# Predictions of a model fitted to DFT for materials that may not exist (not calculations)

rhombohedral Ta3Na2S6 [R32], sulfur–sodium anti-site defect pair, charge: 0 | ML-r²SCAN | energy to exchange two nearby atoms 4.40 eV
SrMn2O3 [P21] | ML-r²SCAN+U | hole mass 4.4 m_e
orthorhombic Cu2GeTeS2 [Imm2], nickel-for-copper substitution | an ML model of the study of a defect (r²SCAN, against HSE06's band edges) (remark: further charges may be stable) | defect's formation energy in mid-gap, under the growth that favours it 0.68 eV
1L-MoS2 with an amorphous Si0.3Ge0.7O2 overlayer | ML-r²SCAN with hybrid band edges (remark: a learned potential made the glass; this method failed a lab check) | electron barrier 1.42 eV